Estimates, from a fitted model

compound | ML-estimated energy of formation [eV/atom]
Al₃Rh: -0.67
Pb₃S₄: -0.38
Zr₀.₉₈Cd₀.₀₂O₂: -3.78
SnICl: -0.81
Sr₂PdF₆: -3.32
Ca₀.₀₂Ba₀.₉₈SeO₃: -2.17
Nb₁.₀₁₅₂Ta₀.₁₁₂₈Se₂: -0.99
KP3: -0.31